In(110) [I4/mmm]/Li$_{2}$Se(111) [Fm$\bar{3}$m] interface | ML-r²SCAN+rVV10 with HSE06 band edges (remark: this method failed a lab check) | electron injection barrier 1.95 eV
Fm-3m CoSi2(111) on Fd-3m La2Zr2O7(110) | ML-r²SCAN+rVV10 with HSE06 band edges (remark: this method failed a lab check) | electron injection barrier 1.80 eV
Co$_{2}$MnGa(100) [Fm$\bar{3}$m]/NiTiO$_{3}$(0001) [R$\bar{3}$] interface | ML-r²SCAN+rVV10 with HSE06 band edges (remark: this method failed a lab check) | electron injection barrier 1.14 eV
P63/mmc C(0001) on Cmce Ta3I7(001) | ML-r²SCAN+rVV10 with HSE06 band edges (remark: this method failed a lab check) | electron injection barrier 0.36 eV
NbGa$_{3}$(112) [I4/mmm]/Sc$_{2}$Se$_{3}$(001) [Fddd] interface | ML-r²SCAN+rVV10 with HSE06 band edges (remark: this method failed a lab check) | electron injection barrier 0.27 eV
In(101) [I4/mmm]/CaAl$_{4}$O$_{7}$(11$\bar{1}$) [C2/c] interface | ML-r²SCAN+rVV10 with HSE06 band edges (remark: this method failed a lab check) | electron injection barrier 2.21 eV
Cmcm TiSi2(021) on I4/mmm Ba3In2O6(001) | ML-r²SCAN+rVV10 with HSE06 band edges (remark: this method failed a lab check) | electron injection barrier -0.36 eV
CuTe(001) [Pmmn]/TeO$_{2}$(101) [P4$_{1}$2$_{1}$2] interface | ML-r²SCAN+rVV10 with HSE06 band edges (remark: this method failed a lab check) | electron injection barrier 1.97 eV
In(001) [I4/mmm]/CaNb$_{2}$O$_{6}$(100) [Pbcn] interface | ML-r²SCAN+rVV10 with HSE06 band edges (remark: this method failed a lab check) | electron injection barrier 1.73 eV
Co$_{2}$MnGe(100) [Fm$\bar{3}$m]/InGaZnO$_{4}$(11$\bar{2}$0) [R3m] interface | ML-r²SCAN+rVV10 with HSE06 band edges (remark: this method failed a lab check) | electron injection barrier 0.12 eV
I41/amd YSi2(001) on Cmce Bi2TeO6(110) | ML-r²SCAN+rVV10 with HSE06 band edges (remark: this method failed a lab check) | electron injection barrier -0.02 eV
WTe$_{2}$(001) [Pmn2$_{1}$]/HfO$_{2}$(010) [Pbca] interface | ML-r²SCAN+rVV10 with HSE06 band edges (remark: this method failed a lab check) | electron injection barrier 2.40 eV
LiZn(110) [Fd$\bar{3}$m]/LiTa$_{3}$O$_{8}$(110) [C2/c] interface | ML-r²SCAN+rVV10 with HSE06 band edges (remark: this method failed a lab check) | electron injection barrier 0.30 eV
Fm-3m ZrB12(100) on Fd-3m MgAl2O4(100) | ML-r²SCAN+rVV10 with HSE06 band edges (remark: this method failed a lab check) | electron injection barrier 2.91 eV
Fm-3m Ag(111) on C2/c SrSiO3(11-1) | ML-r²SCAN+rVV10 with HSE06 band edges (remark: this method failed a lab check) | electron injection barrier 2.27 eV
LuRh$_{2}$(100) [Fd$\bar{3}$m]/NaTmS$_{2}$(10$\bar{1}$4) [R$\bar{3}$m] interface, coincidence cell 2 | ML-r²SCAN+rVV10 with HSE06 band edges (remark: this method failed a lab check; 4f levels left out) | electron injection barrier 0.79 eV